Values estimated by a neural network (not simulated directly)

With ML-r2SCAN+rVV10, we obtain for C17H17NO2S [P21, monoclinic] a shear modulus of 5.0 GPa.